Estimates for ideal, clean interfaces

At the estimated r2SCAN+rVV10 level, fcc Co(111)/cubic Ar(110) (remark: this method failed a lab check: work of separation) shows a separation work of 0.15 J/m^2.

At the estimated r2SCAN+rVV10 level, Im-3m Fe(111) on I222 Ag2BaSnS4(010) (remark: this method failed a lab check: work of separation) shows a separation work of 1.99 J/m^2.

At the estimated r2SCAN+rVV10 level, L12 NbIr₃(100)/L12 CuAu₃(110) shows a separation work of 3.7 J/m^2.

According to estimated r2SCAN+rVV10, orthorhombic Zn₂SnO₄(011) [spinel (111)]/tetragonal MgSiAs₂(100) has a separation work of 2.66 J/m^2.

According to estimated r2SCAN+rVV10, rhombohedral Bi(0001)/rhombohedral MoB₂(101̄4) has a separation work of 1.06 J/m^2.

According to estimated r2SCAN+rVV10, cubic PtAl(111)/cubic Tl₂PtCl₆(111) (remark: this method failed a lab check: work of separation) has a separation work of 1.02 J/m^2.

At the estimated r2SCAN+rVV10 level, trigonal CaCd₂As₂(0001)/cubic Li₂Te(111) shows a separation work of 0.87 J/m^2.

According to estimated r2SCAN+rVV10, rhombohedral In₆WO₁₂(0001)/hexagonal GaS(0001) has a separation work of 0.34 J/m^2.

At the estimated r2SCAN+rVV10 level, CsCl-type SmRh(110)/monoclinic MoO₂(101̄) shows a separation work of 2.57 J/m^2.

At the estimated r2SCAN+rVV10 level, hexagonal AuSn(0001)/cubic Ir₃Ge₇(110) shows a separation work of 2.06 J/m^2.

According to estimated r2SCAN+rVV10, P3121 BiPO4(10-10) on Immm Na2PtO2(001) has a separation work of 0.68 J/m^2.

At the estimated r2SCAN+rVV10 level, WC-type ZrTe(112̄0)/hexagonal Ti(101̄1) shows a separation work of 2.51 J/m^2.